Values estimated by a neural network for materials that may not exist (not first-principles results)

## YInSiO4 in Pnma, (103) surface, from the bulk band edges
ML-r2SCAN results
ionization potential (IP): 5.19 eV

## monoclinic PdTeS in C2/m, #12
ML-r2SCAN results
bulk modulus: 40.9 GPa

## amorphous Si–Sb–Se–S (40 at.% Si, 5 at.% Sb, 52 at.% Se and 3 at.% S)
ML-r²SCAN+D3 results
remark: a learned potential made the glass
predicted electronic band gap ignoring tail states: 2.02 eV

## orthorhombic CaPr2NiO5 in Pnma, #62
ML-HSE06 results
remark: 4f levels left out
predicted VBM–CBM gap: 3.75 eV

## trigonal Li7ZrCrAt2N5 in P-31c, #163
ML-r2SCAN results
predicted VBM–CBM gap: 0.73 eV

## rhombohedral Cu5Ga2Al3O10 in R-3m, #166
ML-r2SCAN results
total (electronic + ionic) dielectric constant: 9.4

## Ga4SiSb2Se in I-4, (121) surface
ML-r2SCAN results
surface energy per unit area: 0.65 J/m2

## YRhBi2 in P-3m1, (0001) surface
ML-r2SCAN results
surface energy per unit area: 0.75 J/m2